Q: What does ML-r²SCAN give for triclinic Be1 Cs1 F1 O4 S1 [No. 2]?
A: The max. phononic bandgap width is 218 cm⁻¹.

Task: estimate the ML-r²SCAN result for monoclinic As1 Ca2 H1 [No. 4].
Answer: max. phononic bandgap width 357 cm⁻¹

Task: estimate the ML-r²SCAN result for monoclinic Mo1 N3 Sc1 [No. 11].
Answer: max. phononic bandgap width 13 cm⁻¹

Q: What does ML-r²SCAN+U give for Ba4ZnRe2O12 [R-3m]?
A: The max. phononic bandgap width is 71 cm⁻¹.

Q: What does ML-r²SCAN give for monoclinic Ge1 Li2 S3 Te1 Zn1 [No. 8]?
A: The max. phononic bandgap width is 22 cm⁻¹.

Q: What does ML-r²SCAN give for Ba3Al3Ge3Br3F11 [R-3m]?
A: The max. phononic bandgap width is 100 cm⁻¹.

Task: estimate the ML-r²SCAN result for orthorhombic Hf3 N2 O3 [No. 36].
Answer: max. phononic bandgap width 32 cm⁻¹

Q: What does ML-r²SCAN+rVV10 give for monoclinic Rb2 S2 Si1 Te2 [No. 11]?
A: The max. phononic bandgap width is 147 cm⁻¹.

Q: What does ML-r²SCAN give for MoHgP2 [P63/mmc]?
A: The max. phononic bandgap width is 59 cm⁻¹.

Q: What does ML-r²SCAN+U give for GaNb3O9 [C2/c]?
A: The max. phononic bandgap width is 72 cm⁻¹.

Task: estimate the ML-r²SCAN result for orthorhombic Ba1 Ca2 F2 O6 Si2 [No. 63].
Answer: max. phononic bandgap width 171 cm⁻¹

Q: What does ML-r²SCAN give for monoclinic Cd1 K6 Ni2 O12 Zr3 [No. 10]?
A: The max. phononic bandgap width is 6 cm⁻¹.

Task: estimate the ML-r²SCAN result for tetragonal Ac2 O8 P1 V1 [No. 119].
Answer: max. phononic bandgap width 320 cm⁻¹

Task: estimate the ML-r²SCAN result for cubic Be3 Mg1 Te4 [No. 215].
Answer: max. phononic bandgap width 146 cm⁻¹

Q: What does ML-r²SCAN give for hexagonal Mg1 Ni1 P1 [No. 189]?
A: The max. phononic bandgap width is 5 cm⁻¹.

Q: What does ML-r²SCAN give for orthorhombic Ga1 In1 O5 Sr2 [No. 74]?
A: The max. phononic bandgap width is 17 cm⁻¹.

Task: estimate the ML-r²SCAN result for triclinic F1 K1 O4 Se1 Sn1 [No. 2].
Answer: max. phononic bandgap width 191 cm⁻¹

Task: estimate the ML-r²SCAN result for SrAlSnH [P-1].
Answer: max. phononic bandgap width 567 cm⁻¹

Q: What does ML-r²SCAN give for tetragonal Co1 Cu1 Lu1 Se4 [No. 91]?
A: The max. phononic bandgap width is 6 cm⁻¹.

Q: What does ML-r²SCAN give for CaPd2Zr2 [I4/mmm]?
A: The max. phononic bandgap width is 5 cm⁻¹.

Q: What does ML-r²SCAN give for cubic C2 F1 Li3 Mg1 O6 [No. 203]?
A: The max. phononic bandgap width is 330 cm⁻¹.

Q: What does ML-r²SCAN+U give for tetragonal O3 Sr1 V1 [No. 140]?
A: The max. phononic bandgap width is 65 cm⁻¹.

Q: What does ML-r²SCAN give for monoclinic In3 N4 Y1 [No. 10]?
A: The max. phononic bandgap width is 19 cm⁻¹.

Q: What does ML-r²SCAN give for MnAlCrS4 [Imma]?
A: The max. phononic bandgap width is 0 cm⁻¹.